Approximate values from a learned model for real and hypothetical materials

At the ML-DFT (r2SCAN) level, Sr4BeGa7O3(BO3)8F (space group R3) (remark: without LO-TO splitting) shows a top zone-centre optical mode of 1377 cm-1. At the ML-r²SCAN+U level, MnTaO3F (space group P-1) (remark: without LO-TO splitting) shows a top zone-centre optical mode of 903 cm-1. At the ML-DFT (r2SCAN) level, Ca5FeIn4N11Sn2 (space group Pmn2_1) (remark: without LO-TO splitting) shows a top zone-centre optical mode of 696 cm-1. At the ML-DFT (r2SCAN) level, BrCr2N3Y2 (space group R-3m) (remark: without LO-TO splitting) shows a top zone-centre optical mode of 625 cm-1.